ML estimates for materials that may not exist (not simulated directly)

Calculations on orthorhombic RuP2 (001) with an orthorhombic PtSi (100) overlayer with ML-r²SCAN+rVV10 (remark: this method failed a lab check) yield a W_sep of 2.93 J/m^2.

With ML-DFT (r2SCAN), we obtain for the (101) face of orthorhombic Al5Ir3La in Pnma, orthorhombic a surface formation energy of 1.53 J/m^2.

Calculations on orthorhombic Pd3Y3Zn in Cmcm, orthorhombic with ML-DFT (r2SCAN) yield an enthalpy of formation of -0.82 eV/atom.

Calculations on Ba(110) on SrO(001) (rock salt structure) with ML-r²SCAN+rVV10 with HSE06 band edges yield a φ_Bn of 0.82 eV.